crystal & space group & theory & result \\
\hline
In$_{0.375}$Ga$_{0.625}$As$_{0.5625}$P$_{0.4375}$–GaAsSb (Sb fraction 0.1875) heterointerface grown on GaAs$_{0.25}$P$_{0.75}$(001) & - & ML-HSE06 with spin–orbit coupling & estimated E$_g$(GaAs$_{0.8125}$Sb$_{0.1875}$) 1.0 eV \\
Ag2HgSiSe2Te2 & P-1 & ML-r2SCAN & m$_{dh}$* 1.5 m_0 \\